{"compound": "MnTe₂(210) surface", "space_group": "#205", "system": "from the bulk band edges", "method": "ML-DFT (r2SCAN)", "ionization energy [eV]": 4.96}
{"compound": "WSeS", "space_group": "P21/m", "system": "(001) surface, from the bulk band edges", "method": "ML-r2SCAN+rVV10", "ionization energy [eV]": 5.22}
{"compound": "CaSn₂O₅(001) surface", "space_group": "#15", "system": "from the bulk band edges", "method": "ML-hybrid DFT (HSE06)", "ionization energy [eV]": 7.66}
{"compound": "CsRb₂NaBiAs(131) surface", "space_group": "#2", "system": "from the bulk band edges", "method": "ML-DFT (r2SCAN)", "ionization energy [eV]": 2.24}
{"compound": "Ag₂SnTeSe₂(010) surface", "space_group": "#44", "system": "from the bulk band edges", "method": "ML-r2SCAN+rVV10", "ionization energy [eV]": 5.18}
{"compound": "AgIn₅Se₄S₄(001) surface", "space_group": "#111", "system": "from the bulk band edges", "method": "ML-hybrid DFT (HSE06)", "ionization energy [eV]": 6.14}
{"compound": "Mg3Ti2O7", "space_group": "I4/mmm", "system": "(001) surface, from the bulk band edges", "method": "ML-DFT (r2SCAN)", "ionization energy [eV]": 5.79}
{"compound": "Mn₂SnO₄(001) surface", "space_group": "#74", "system": "from the bulk band edges", "method": "ML-r2SCAN+U", "ionization energy [eV]": 4.87}
{"compound": "VMoAsWO₁₁(0001) surface", "space_group": "#166", "system": "from the bulk band edges", "method": "ML-hybrid DFT (HSE06)", "ionization energy [eV]": 9.74}
{"compound": "AgMg₂AlTe₄(120) surface", "space_group": "#31", "system": "from the bulk band edges", "method": "ML-hybrid DFT (HSE06)", "ionization energy [eV]": 5.94}
{"compound": "MnS₂(0001) surface", "space_group": "#194", "system": "from the bulk band edges", "method": "ML-r2SCAN+rVV10", "ionization energy [eV]": 6.06}
{"compound": "SrZnCa(VO₄)₂(001) surface", "space_group": "#2", "system": "from the bulk band edges", "method": "ML-r2SCAN+U", "ionization energy [eV]": 6.20}
{"compound": "ordered Mg₀.₂₅Hg₀.₂₅Cd₀.₅S(001) surface", "space_group": "#121", "system": "from the bulk band edges", "method": "ML-r2SCAN+rVV10", "ionization energy [eV]": 6.02}
{"compound": "Ni₃(AsO₄)₂(001) surface", "space_group": "#14", "system": "from the bulk band edges", "method": "ML-hybrid DFT (HSE06)", "ionization energy [eV]": 7.36}
{"compound": "Lu₂Si₂O₇(201̄) surface", "space_group": "#12", "system": "from the bulk band edges", "method": "ML-hybrid DFT (HSE06)", "ionization energy [eV]": 8.57}
{"compound": "RbScTe₂(101̄1) surface", "space_group": "#194", "system": "from the bulk band edges", "method": "ML-hybrid DFT (HSE06)", "ionization energy [eV]": 3.92}
{"compound": "MgB₄O₇(110) surface", "space_group": "#63", "system": "from the bulk band edges", "method": "ML-DFT (r2SCAN)", "ionization energy [eV]": 7.28}
{"compound": "Rb₂Ho₆Si₂Ag₆S₁₇(100) surface", "space_group": "#14", "system": "from the bulk band edges", "method": "ML-DFT (r2SCAN)", "remark": "4f levels left out", "ionization energy [eV]": 5.02}
{"compound": "ZrV₂O₇(21̄1̄3) surface", "space_group": "#148", "system": "from the bulk band edges", "method": "ML-hybrid DFT (HSE06)", "ionization energy [eV]": 9.76}
{"compound": "Sr₂InSbSe₅(010) surface", "space_group": "#36", "system": "from the bulk band edges", "method": "ML-r2SCAN+rVV10", "ionization energy [eV]": 5.60}
{"compound": "CaAl₂O₄(100) surface", "space_group": "#11", "system": "from the bulk band edges", "method": "ML-hybrid DFT (HSE06)", "ionization energy [eV]": 5.67}
{"compound": "Pr4Cu3MoO12", "space_group": "P21/m", "system": "(001) surface, from the bulk band edges", "method": "ML-DFT (r2SCAN)", "remark": "4f levels left out", "ionization energy [eV]": 5.66}
{"compound": "H₁₄C₉N₂O₇(001) surface", "space_group": "#67", "system": "from the bulk band edges", "method": "ML-DFT (r2SCAN)", "ionization energy [eV]": 6.06}
{"compound": "RaAu₂O₄(110) surface", "space_group": "#88", "system": "from the bulk band edges", "method": "ML-DFT (r2SCAN)", "ionization energy [eV]": 5.38}
{"compound": "Ca₃FeN₃(001) surface", "space_group": "#8", "system": "from the bulk band edges", "method": "ML-DFT (r2SCAN)", "ionization energy [eV]": 2.14}
{"compound": "La2TiO5", "space_group": "Pnma", "system": "(100) surface, from the bulk band edges", "method": "ML-DFT (r2SCAN)", "ionization energy [eV]": 5.78}
{"compound": "Ba₃Dy₂Ag₂O₅Te₂(100) surface", "space_group": "#139", "system": "from the bulk band edges", "method": "ML-hybrid DFT (HSE06)", "remark": "4f levels left out", "ionization energy [eV]": 3.75}
{"compound": "α-CdP₂(010) surface", "system": "from the bulk band edges", "method": "ML-DFT (r2SCAN)", "ionization energy [eV]": 5.03}
{"compound": "Hf3SnO8", "space_group": "P2", "system": "(10-1) surface, from the bulk band edges", "method": "ML-hybrid DFT (HSE06)", "ionization energy [eV]": 7.64}
{"compound": "Ga₇Si₂BiO₁₆(001) surface", "space_group": "#21", "system": "from the bulk band edges", "method": "ML-hybrid DFT (HSE06)", "ionization energy [eV]": 7.11}
{"compound": "AgAlTeS", "space_group": "Cc", "system": "(010) surface, from the bulk band edges", "method": "ML-hybrid DFT (HSE06)", "ionization energy [eV]": 6.07}
{"compound": "Gd2NbO5", "space_group": "P2/c", "system": "(11-1) surface, from the bulk band edges", "method": "ML-hybrid DFT (HSE06)", "ionization energy [eV]": 4.25}